Estimated by a model fitted to DFT

ML-predicted r2SCAN run on ZrO2, In interstitial carrying total charge +3, tetragonal finished: long-range migration barrier = 2.17 eV
ML-r2SCAN run on bixbyite In2O3, interstitial W atom carrying total charge +3 finished: migration barrier = 1.67 eV
ML-predicted r2SCAN run on zinc-blende BAs, interstitially diffusing Pd with charge +2 finished: migration barrier = 1.61 eV
ML-predicted HSE06 run on YOF, Mn substituting Y and migrating via a Y vacancy [-2], rhombohedral finished: diffusion barrier = 2.95 eV
ML-estimated r2SCAN run on tetragonal GeO2 (germania) in No. 136, interstitial vanadium diffusion, rutile, q=0 finished: migration barrier = 0.96 eV
surrogate r2SCAN run on SiC, 0 state of the interstitial Be atom, 4H finished: activation energy for migration = 1.91 eV
ML-predicted r2SCAN run on SnO in P4/nmm, interstitial Ge atom [+4], tetragonal finished: rate-limiting migration barrier = 1.21 eV
ML-predicted HSE06 run on CdTe, Ca on interstitial sites in the +2 charge state, zinc-blende finished: rate-limiting migration barrier = 0.99 eV
surrogate r2SCAN run on NiSi2 in Fm-3m, Ag migration by the vacancy mechanism, fluorite-type, on Ni's site, paired with a vacancy of Ni finished: activation energy for migration = 3.63 eV
estimated r2SCAN run on SnO2 in P42/mnm, molybdenum migration by the interstitial mechanism, rutile, charge +4 finished: hopping barrier for long-range diffusion = 1.37 eV
ML-estimated r2SCAN run on ZrN in Fm-3m, vacancy-mediated Al_N (V_N partner), rock-salt finished: activation energy for migration = 4.06 eV
estimated HSE06 run on Cu2O, In_i in the +3 charge state, cuprite finished: energy barrier for diffusion (excluding formation) = 0.58 eV
ML-predicted r2SCAN run on Si in Fd-3m, Nb migration by the vacancy mechanism, diamond-cubic, on Si's site, paired with a vacancy of Si, charge 0 finished: energy barrier for diffusion (excluding formation) = 2.23 eV
ML-estimated HSE06 run on ZnSe, Cr_int(+3), zinc-blende finished: energy barrier for diffusion (excluding formation) = 1.19 eV
ML-estimated HSE run on garnet YAG, interstitial vanadium diffusion, +5 charge state finished: migration barrier = 1.49 eV
surrogate HSE06 run on ZnTe, Ta_i, q = +1, zinc-blende finished: rate-limiting migration barrier = 1.39 eV
ML-predicted r2SCAN run on wurtzite BeO, vacancy-mediated Ga_Be (V_Be partner), q = -1 finished: migration barrier = 2.29 eV
ML-estimated r2SCAN run on GaAs in F-43m, Lu substituting Ga and migrating via a Ga vacancy [-3], zinc-blende finished: migration barrier = 2.15 eV
ML-predicted r2SCAN run on fcc Ni, P on the Ni site paired with a Ni vacancy finished: kinetic barrier to long-range diffusion = 1.25 eV
estimated r2SCAN run on TiO2 in P42/mnm, Ge migration by the interstitial mechanism, rutile, charge +2 finished: kinetic barrier to long-range diffusion = 0.88 eV
surrogate HSE06 run on zinc-blende InP, vacancy-assisted Cd on In sites (with V_In) [-4] finished: rate-limiting migration barrier = 1.9 eV
surrogate HSE06 run on Al2O3, Cd_Al with a neighbouring V_Al with charge -3, θ-phase finished: rate-limiting migration barrier = 2.5 eV
ML-HSE06 run on rhombohedral LaAlO3, interstitially diffusing Sn, q = 0 finished: energy barrier for diffusion (excluding formation) = 0.94 eV
ML-predicted r2SCAN run on hexagonal La2O3, +1 state of interstitially diffusing As finished: migration energy = 1.11 eV
ML-predicted r2SCAN run on HfSiO4 in I41/amd, migration of interstitial Ti, zircon-type, charge 0 finished: diffusion barrier = 0.63 eV